Task: estimate the ML-PBEsol result for Ra4TiSi4SnO16 (space group P2/m, No. 10).
Answer: G 39.2 GPa

Q: What does ML-r²SCAN give for Ti14Nb3Al2N10O9 (space group P63/mmc)?
A: The G is 142 GPa.

Q: What does ML-HSE06 on a learned potential's paths give for migration of the Hg vacancy in Hg3BN3 (space group P63/mmc, No. 194) (ion charge: 2, path: the easiest)?
A: The migration barrier is 0.62 eV.

Task: estimate the ML-r²SCAN result for the zinc sulfide (110)–ZrMo2 interface.
Answer: interfacial energy σ 0.11 J m-2

Task: estimate the ML-r²SCAN result for the (101) surface of Li5Ga10Nb3V2N20 (space group P21).
Answer: ionization potential (IP) 5.00 eV

Task: estimate the ML-DD-RSH-CAM result for a Se vacancy in Ge2Sb2Se5 (space group P-3m1, No. 164) (remark: further charges may be stable).
Answer: transition level ε(+/0) measured from the VBM 0.24 eV

Q: What does ML-r²SCAN give for CaMgZr4B2RuRh2 (space group P4mm, No. 99)?
A: The incompressibility is 107 GPa.

Task: estimate the ML-r2SCAN+rVV10 with HSE06 band edges result for Cmcm LaRh(010) on C2/m GaTe(20-1) (remark: this method failed a lab check).
Answer: Schottky barrier Φn 0.62 eV

Task: estimate the ML-r2SCAN+rVV10 result for Ba2SrCa2ZnIr2 (space group Imm2, No. 44).
Answer: bare plasma frequency ωpl 2.35 eV

Task: estimate the ML-r2SCAN with HSE06 band edges result for Au3Cu on H-terminated diamond(001) (remark: this method failed a lab check).
Answer: Schottky barrier Φn 4.91 eV

Q: What does ML-r2SCAN with HSE06's shift give for amorphous Al/Ti-doped HfO2 (13 cation % Al and 9 cation % Ti) (remark: a learned potential made the glass; this method failed a lab check)?
A: The estimated Tauc-plot optical bandgap is 4.40 eV.

Q: What does ML-r²SCAN give for Ba3LaIn2 (space group Pmc21)?
A: The bare plasma frequency ωpl is 1.46 eV.

Q: What does ML-r2SCAN+rVV10 give for amorphous Ta-Pb-O (cation ratio Ta:Pb = 75:25) (remark: a learned potential made the glass)?
A: The mass density is 7.83 g cm⁻³.

Task: estimate the ML-r2SCAN+rVV10 result for amorphous Al42.3O46.2N11.5 (remark: a learned potential made the glass).
Answer: mass density 3.12 g cm⁻³

Task: estimate the ML-r2SCAN on a learned potential's paths result for migration of the Sn vacancy in Ca5Cu2Ag3Sn5 (space group Pmma, No. 51) (path: the easiest).
Answer: migration barrier 1.04 eV

Task: estimate the ML-r2SCAN+rVV10 with HSE06 band edges result for tetragonal silver orthosilicate (111) on top of tetragonal hafnium oxide (100).
Answer: valence band offset of the film with respect to the substrate 1.10 eV

Q: What does ML-r²SCAN give for Ca2ZnCdZr2Ti2O12 (space group P42, No. 77)?
A: The incompressibility is 177 GPa.

Task: estimate the ML-r2SCAN+rVV10 with HSE06 band edges result for Pnma SrCaGe(100) on F-43m InP(110).
Answer: valence band offset of the film with respect to the substrate 0.75 eV

Q: What does ML-r2SCAN+rVV10 give for Sc3InS (space group Pnma, No. 62)?
A: The bare plasma frequency ωpl is 2.17 eV.

Q: What does ML-r²SCAN give for AlPdOF5 (space group C2/m) (at 300 K)?
A: The phonon thermal conductivity of the isotopically pure crystal is 11.0 W m⁻¹ K⁻¹.

Task: estimate the ML-HSE06 result for As vacancy in As2Te3 (space group I213) (remark: further charges may be stable).
Answer: acceptor ionization energy (0/-) 0.51 eV

Task: estimate the ML-r²SCAN result for YCoGa (space group I4/m, No. 87).
Answer: estimated Eg 0.00 eV

Q: What does ML-r2SCAN+rVV10 give for monolayer MoSi2N4 on MoSi2(110)?
A: The work of separation without relaxation is 0.38 J m-2.

Q: What does ML-r2SCAN+rVV10 give for Ba2Hf3Se8 (space group C2/m, No. 12) (evaluated at temperature T = 300 K)?
A: The phonon thermal conductivity of the isotopically pure crystal is 1.65 W m⁻¹ K⁻¹.

Q: What does ML-r²SCAN give for a (100)-oriented surface of WPt2 (space group Cmcm, No. 63)?
A: The E_vac − EF is 5.38 eV.

Task: estimate the ML-r2SCAN+rVV10 result for hexagonal lead iodide (0001) [4H polytype] on a cubic strontium titanate (110) substrate (remark: this method failed a lab check).
Answer: ideal work of separation (W_sep) 0.26 J m-2

Task: estimate the ML-r²SCAN result for Ca2GaRhS5 (space group Cmc21).
Answer: static εr 16.1

Q: What does ML-r2SCAN, quasi-harmonic to first order give for Ti3Re2C4 (space group F-43m, No. 216)?
A: The average linear CTE at room temperature (r2SCAN) is 5.0 ×10⁻⁶ K⁻¹.

Q: What does ML-r2SCAN+rVV10 give for monolayer gallium(II) sulfide on a palladium ditelluride electrode?
A: The work of separation without relaxation is 0.22 J m-2.

Q: What does ML-r2SCAN with HSE06's shift give for amorphous (La0.53Y0.47)2O3 (remark: a learned potential made the glass; this method failed a lab check)?
A: The estimated Tauc-plot optical bandgap is 5.04 eV.

Q: What does ML-r²SCAN give for a (101)-oriented surface of GaGe3 (space group P-4m2, No. 115)?
A: The surface formation energy is 0.89 J m-2.

Task: estimate the ML-r2SCAN+D3 result for amorphous gallium-silicon-tellurium-selenium (16 at.% Ga, 7 at.% Si, 25 at.% Te and 52 at.% Se) (remark: a learned potential made the glass).
Answer: energy of formation (E_form) -0.26 eV atom⁻¹